Surrogate-model predictions

Compound	Theory	Remark	Ideal work of separation [J/m2]
monoclinic BiVO4(110) on a hexagonal Nd2O3(0001) substrate	ML-estimated r2SCAN+rVV10	-	1.11
D022 NbGa3(101) on a γ′-Cu3Al(100) substrate	ML-estimated r2SCAN+rVV10	-	2.86
orthorhombic BaSiO3(001) on a monoclinic SrAl4O7(100) substrate	ML-estimated r2SCAN+rVV10	-	1.12
Pnnm Pd2B(101) on P4mm PbTiO3(100)	ML-estimated r2SCAN+rVV10	this method failed a lab check: work of separation	1.04
Sc2Si2O7(110)–Fe(110) interface	ML-estimated r2SCAN+rVV10	this method failed a lab check: a work of adhesion's change between two substrates	1.22
P63mc MgTe(10-10) on I4/mmm Ba2HfS4(101)	ML-estimated r2SCAN+rVV10	-	0.58
cubic Cu3TaSe4(100) on an orthorhombic Sb2S3(101) substrate	ML-estimated r2SCAN+rVV10	-	0.52
orthorhombic PtSi(011) on a cubic YPd3(111) substrate	ML-estimated r2SCAN+rVV10	-	2.99
cubic TiC(100) on an orthorhombic ScGe2(010) substrate	ML-estimated r2SCAN+rVV10	-	2.05
rock-salt KF(100) on a cubic BeS(110) substrate	ML-estimated r2SCAN+rVV10	-	0.26
orthorhombic Cu2SnTe3(101) on an orthorhombic Cu2GeTe3(101) substrate	ML-estimated r2SCAN+rVV10	-	0.81
fcc Pd(100) on a hexagonal MoC(11-20) substrate	ML-estimated r2SCAN+rVV10	-	4.6
cubic TiRu(111) on an orthorhombic TiSi(001) substrate	ML-estimated r2SCAN+rVV10	-	3.8
TaN(10-11) (P-6m2) on a MAX-phase Ti2GaN(10-10) substrate	ML-estimated r2SCAN+rVV10	-	2.28
hexagonal Mg(10-10) on a cubic LaRh2(100) substrate	ML-estimated r2SCAN+rVV10	-	2.5
P4/mmm CuAu(110) on Fm-3m Ca(100)	ML-estimated r2SCAN+rVV10	-	2.33